Estimates, from a fitted model

Columns: ML-estimated Debye temperature Θ_D [K]; ML-estimated bulk modulus [GPa]; ML-estimated thermal conductivity [W/(cm K)]
TaCuSi: 406 187 0.140
ZrAlP: 487 120 0.180
CoBr₃: 147 14.9 0.0128
Mo₅Si₂.₆₄P₀.₃₆: 493 245 0.132
Ge2Sn3Se10: 176 21.8 0.0166
LaNi₂B₂: 379 128 0.176
Hf₄Fe₂O: 271 175 0.0317
Pt₅Co: 264 261 0.426